Estimated by a model fitted to DFT

With ML-estimated r²SCAN+rVV10, we obtain for a film of B2 HoMg (100) on cubic RhSi (110) a work of separation W_sep of 3.32 J/m². Calculations on a film of orthorhombic Pd3S (001) on monoclinic Pd5B2 (100) with ML-estimated r²SCAN+rVV10 yield a work of separation W_sep of 2.9 J/m². With ML-estimated r²SCAN+rVV10, we obtain for Pm-3m Sr3BiN(110) on R-3m RbTbS2(10-14) a work of separation W_sep of 0.74 J/m². Calculations on a film of hexagonal Ho (0001) on orthorhombic Ni2Ge (101) with ML-estimated r²SCAN+rVV10 yield a work of separation W_sep of 3.47 J/m². Calculations on Fe(110) on Li3PO4(010) (lithiophosphate structure) with ML-estimated r²SCAN+rVV10 (remark: this method failed a lab check: a work of adhesion's change between two substrates) yield a work of separation W_sep of 0.81 J/m². With ML-estimated r²SCAN+rVV10, we obtain for Pm-3m YZn(100) on Pm-3m ZrRh3(100) a work of separation W_sep of 4.3 J/m². Calculations on Pmmn RuB2(100) on P-4m2 CdZnTe2(112) [zincblende (110)] with ML-estimated r²SCAN+rVV10 (remark: this method failed a lab check: work of separation) yield a work of separation W_sep of 1.22 J/m². With ML-estimated r²SCAN+rVV10, we obtain for a film of hexagonal Ru (0001) on tetragonal Si3Ge (110) [diamond structure (100)] (remark: this method failed a lab check: work of separation) a work of separation W_sep of 3.65 J/m². With ML-estimated r²SCAN+rVV10, we obtain for a film of fcc Cu (110) on tetragonal Ba2TiSi2O8 (110) (remark: this method failed a lab check: work of separation) a work of separation W_sep of 1.26 J/m². With ML-estimated r²SCAN+rVV10, we obtain for a film of bcc V (100) on anti-ThCr2Si2-type La2BiO2 (101) a work of separation W_sep of 2.23 J/m². Calculations on a film of orthorhombic Ni3B (010) on aragonite-type LaBO3 (100) with ML-estimated r²SCAN+rVV10 (remark: this method failed a lab check: work of separation) yield a work of separation W_sep of 1.73 J/m². Calculations on a film of cubic AlP (100) on antifluorite Mg2Si (111) with ML-estimated r²SCAN+rVV10 yield a work of separation W_sep of 1.47 J/m². Calculations on a film of bcc Cr (110) on antiperovskite Ti3AlN (110) with ML-estimated r²SCAN+rVV10 yield a work of separation W_sep of 3.73 J/m². Calculations on a film of cubic CuI (100) on tetragonal CdZnTe2 (001) [zincblende (100)] with ML-estimated r²SCAN+rVV10 yield a work of separation W_sep of 0.71 J/m². Calculations on a film of monoclinic PbTi3O7 (100) on rhombohedral Bi2Te2Se (0001) with ML-estimated r²SCAN+rVV10 yield a work of separation W_sep of 0.29 J/m². Calculations on Pm-3m NdCd(110) on P63/mmc Ti3AlC2(0001) with ML-estimated r²SCAN+rVV10 yield a work of separation W_sep of 2.89 J/m².